Machine-learning estimates, not calculations

estimated r2SCAN predicts that Pd_int in the +2 charge state in Ga2O3 (β-phase) has a kinetic barrier to long-range diffusion of 0.86 eV.
ML-estimated HSE06 predicts that Te hopping via vacancies in SiO2 (space group P3221) (α-quartz, on O's site, paired with a vacancy of O, charge 0) has a hopping barrier for long-range diffusion of 5.1 eV.
estimated r2SCAN gives Mo migration by the vacancy mechanism in SiC (space group P63mc) (4H, on C's site, paired with a vacancy of C, charge +2) a migration enthalpy of 5.67 eV.
ML-predicted r2SCAN predicts that As_Te with a neighbouring V_Te with charge +1 in ZnTe (space group F-43m) (zinc-blende) has a migration barrier of 1.53 eV.
estimated HSE06 predicts that interstitial As diffusion in ZrO2 (space group P42/nmc) (tetragonal, charge +3) has an energy barrier for diffusion (excluding formation) of 1.91 eV.